- CaCe(VO4)(PO4) (space group I-4m2): ML-hybrid DFT (HSE06) predicted bandgap 3.0 eV
- Ba₂YO₃ (space group I4mm): ML-DFT (r2SCAN) (remark: without LO-TO splitting) highest-frequency Γ mode without LO–TO splitting 448 cm⁻¹